## Fm-3m NdSb(100) on Fm-3m PaAs(100)
ML-r2SCAN+rVV10 results
CPD: 0.7 eV